{"compound": "Sc3(TaO4)2", "space_group": "P21/c", "method": "ML-r2SCAN+U shifted to the HSE06 gap", "refractive index at 589 nm": 2.53}
{"compound": "Ag4Ga2InPt3", "space_group": "#12", "method": "ML-DFT-r2SCAN", "E [GPa]": 97}
{"compound": "Ti16Fe3As8Se3", "space_group": "Pmmn", "method": "ML-DFT-r2SCAN", "ε_2 at 1.5 eV excluding the intraband (Drude) term": 25.6}
{"compound": "Mg14SnZn", "space_group": "#38", "method": "ML-DFT-r2SCAN", "lowest volume plasmon energy E_p [eV]": 11.5}
{"compound": "rhombohedral Ti2O3(11-20) grown on tetragonal LaOF(001)", "method": "ML-r2SCAN+rVV10", "interfacial dipole shift [eV]": 0.27}
{"compound": "Ag3MgRh5Sr4Y5", "space_group": "#215", "method": "ML-DFT-r2SCAN", "cell volume per atom [A^3/atom]": 24.3}
{"compound": "Fe5Ga2Ge", "space_group": "#139", "method": "ML-DFT-r2SCAN", "DOS at E_F [per eV per atom]": 0.506}
{"compound": "Co8Ge5La12Ni6", "space_group": "#2", "method": "ML-DFT-r2SCAN", "ferromagnetic stabilization energy relative to the lowest competing magnetic order [meV per magnetic atom]": -6}